Surrogate-model predictions

| Formula | System | Theory | Result |
|---|---|---|---|
| 4H-SiC | nearest-neighbor pair of a Ti atom occupying a Si site and an In_C substitution | ML-estimated HSE06 | binding energy (positive if they attract) (between neutral defects) 0.77 eV |
| silicon | complex of palladium substituting for silicon and an extra, interstitial oxygen atom | surrogate HSE06 | binding energy for E_F pinned at the valence band's top 0.31 eV |
| monoclinic HfO2 | nearest-neighbor pair of a C_i interstitial and a F atom occupying an O site | ML-predicted HSE06 | charge-conserving binding energy for F_O(+1) + C_i(+4) → F_O–C_i(+5) -0.95 eV |